## interface between Hf3Si2 and ZnO(0001)
ML-r2SCAN with HSE06 band edges results
remark: this method failed a lab check
ΦBn: -0.69 eV

## interface between HfOs and GaN(000-1)
ML-r2SCAN with HSE06 band edges results
remark: this method failed a lab check
ΦBn: 1.13 eV

## interface between ZrGe and BP(001)
ML-r2SCAN with HSE06 band edges results
remark: this method failed a lab check
ΦBn: 0.92 eV

## ErS on In2AsP(001)
ML-r2SCAN with HSE06 band edges results
remark: this method failed a lab check; 4f levels left out
ΦBn: -0.12 eV